cesium lithium aluminum arsenide (Cs$_{2}$LiAlAs$_{2}$) [Cmce], Al vacancy ($\mathrm{V_{Al}}$) diffusion, ion charge: 3, path: the easiest / ML-HSE06 on a learned potential's paths / activation barrier for hopping: 1.30 eV